ML-r²SCAN with HSE06 band edges predicts that Ba vacancy in Ba2NiTiO5 in P4/mmm (in the growth that favours it most) (remark: further charges may be stable) has a defect formation enthalpy with the Fermi energy at midgap of 1.30 eV.

ML-r²SCAN with HSE06's shift gives amorphous Pb0.57W0.43O1.86 (remark: a learned potential made the glass; this method failed a lab check) a predicted Tauc bandgap E_g of 3.77 eV.

ML-r2SCAN meta-GGA predicts that a V3Bi gate electrode on amorphous hafnium oxide, with 7 O/nm² at the interface (remark: a learned potential made the glass; this method failed a lab check) has an effective work function of 4.24 eV.

ML-r²SCAN+rVV10 predicts that hexagonal copper scandium oxide (11-22) deposited on tetragonal silver aluminum sulfide (101), fit 2 (remark: this method failed a lab check) has a work of interfacial separation of 1.68 J m⁻².

ML-r2SCAN meta-GGA gives a neutral Rh vacancy (VRh) in Cu2Rh3Au in P6/mmm, No. 191 (Rh-rich chemical potentials) a formation energy of 0.88 eV.

ML-r²SCAN+rVV10 gives Fm-3m PbS(110) on I-42m Cu2CdGeTe4(110) (remark: this method failed a lab check) a work of interfacial separation of 0.66 J m⁻².

ML-r2SCAN meta-GGA predicts that Rb2KTcO4 in I-4 (remark: without LO-TO splitting) has a highest-frequency Γ mode without LO–TO splitting of 789 cm-1.

ML-r2SCAN meta-GGA predicts that ordered V3Sb0.5P0.5 in Pmna, No. 53 has a predicted band gap of 0.00 eV.

ML-HSE06 + spin-orbit coupling gives the AlAsP (P content 18.75%)/InAlP (In content 25%) heterojunction, strained to GaAs (001) (remark: this method failed a lab check) a CBM of In0.25Al0.75P relative to AlAs0.8125P0.1875 of -0.12 eV.

ML-r²SCAN+rVV10 gives 1L-BiOI supported on titanium disulfide an ideal work of separation (unrelaxed) of 0.23 J m⁻².

ML-r²SCAN+rVV10 gives potassium(110) deposited on B-ended aluminium diboride-structured hafnium diboride (0001) (remark: this method failed a lab check) a work of separation (WoS) of 1.99 J m⁻².

ML-r²SCAN+rVV10 gives amorphous In43Zn28Sn20Ga9 oxide (remark: a learned potential made the glass) an E-modulus of 110 GPa.